Output of a DFT surrogate.

crystal & space group & system & theory & remark & result \\
\hline
Bi$_6$Ba$_4$O$_{19}$ & I23 & - & ML-DFT (r2SCAN) & - & Debye temperature of the mean phonon frequency 570 K \\
Bi$_9$Mn$_2$Ta$_4$Sr$_8$Se$_{13}$ & I2$_1$2$_1$2$_1$ & - & ML-r²SCAN+rVV10 & - & daylight through a 10 nm film 48.3 % \\
ScPSe$_3$ & P2$_1$/m & lanthanum substituting for scandium, Δμ at the growth limit of lowest defect ΔH$_f$ & ML-r²SCAN+rVV10 with HSE06 band edges & further charges may be stable & formation energy with Fermi level at valence band top (charge -1) 2.34 eV \\
Co$_3$TlRb$_2$F$_{12}$ & R$\bar{3}$m & - & ML-DFT (r2SCAN) & - & distance to the next valence band 0.515 eV \\
Na2TaMoO6 & Immm & - & ML-r²SCAN+U shifted to the HSE06 gap & - & onset of direct absorption at 10 per μm 2.06 eV \\
LaZr2Mn4NbSi4 & P4mm & - & ML-DFT (r2SCAN) & - & size of the spin polarisation at Fermi level 0.7 % \\
I-42d CuBSe2(101) on P4/nmm LaCuOS(001) & - & - & ML-r²SCAN+rVV10 with HSE06 band edges & - & conduction offset (film less substrate) -0.33 eV \\
C2H3AgN4 & C2/c & - & ML-r²SCAN+rVV10 shifted to the HSE06 gap & - & onset of direct absorption at 10 per μm 5.35 eV \\
Al4HfS8 & R3m & - & ML-hybrid DFT (HSE06) & - & predicted least direct gap 1.98 eV \\
CdTe3 & P-421m & - & ML-r²SCAN+rVV10 and r²SCAN & - & largest harvesting figure 0.50 GPa \\
Ca7Ge3N2 & Cmmm & - & ML-DFT (r2SCAN) & - & states at the Fermi level 0.160 per eV per atom \\
Zn0.25Cd0.75Se/Al0.1875Ga0.8125P on InP(110) & - & - & ML-HSE06 + SOC & - & predicted second layer's gap 0.94 eV \\
Zr30As6P4Pt5 & P-62m & - & ML-DFT (r2SCAN) & - & interband ε2 (0.5 eV) 72 \\
CdSbS2Br & C2/m & - & ML-r²SCAN + SOC & - & conduction spin splitting coefficient α 0.0000 eV Å \\
MgSnTa$_2$O$_8$ & C2/m & calculated at 300 K & ML-DFT (r2SCAN) & - & lattice thermal conductivity in 100 nm grains 7.0 W/(m K) \\
TiRh6Sn & P4/mmm & - & ML-DFT (r2SCAN) & - & elastic constant (C13) 192 GPa \\